# ML estimates for real and hypothetical materials

crystal	symmetry	system	theory	remark	result
amorphous boron-hydrogen (66 at.% B and 34 at.% H, 2.661 g/cm3)	-	-	ML-r²SCAN+rVV10	a learned potential made the glass	Young's modulus 462 GPa
MgHg2S3	Imm2	Cu on Hg's site	an ML model of the study of a defect (r²SCAN+rVV10, against HSE06's band edges, with one trapped carrier's self-interaction removed)	further charges may be stable	defect's formation energy in mid-gap, under the growth that favours it 0.47 eV
tetragonal In3ScLa2	P4/mmm, tetragonal	-	ML-r2SCAN	-	plasma frequency 3.07 eV
anti-ThCr2Si2-type La2BiO2(101)/tetragonal Ga2AsP(112) [zincblende (110)] interface	-	-	ML-r²SCAN+rVV10	this method failed a lab check	work of separation 0.88 J/m²